the a-Nb<sub>2</sub>Si<sub>2</sub>O<sub>9</sub>/AlGaAs<sub>2</sub> insulator-semiconductor interface was studied in ML-r2SCAN with hybrid band edges (remark: a learned potential made the glass; this method failed a lab check), where its band offset CBM(insulator) − CBM(semiconductor) equals 0.26 eV. the a-Hf<sub>0.8</sub>P<sub>0.2</sub>O<sub>2.1</sub>/4H-SiC insulator-semiconductor interface was studied in ML-r2SCAN with hybrid band edges (remark: a learned potential made the glass; this method failed a lab check), where its band offset CBM(insulator) − CBM(semiconductor) equals 1.48 eV. Within ML-r2SCAN with hybrid band edges, the a-Al<sub>0.7</sub>Mg<sub>0.3</sub>O<sub>1.35</sub>/GaAs insulator-semiconductor interface (remark: a learned potential made the glass; this method failed a lab check) is found to have a band offset CBM(insulator) − CBM(semiconductor) of 2.07 eV. Within ML-r2SCAN with hybrid band edges, the a-Ti<sub>0.9</sub>Sc<sub>0.1</sub>O<sub>1.95</sub>/GaN insulator-semiconductor interface (remark: a learned potential made the glass; this method failed a lab check) is found to have a band offset CBM(insulator) − CBM(semiconductor) of 0.66 eV.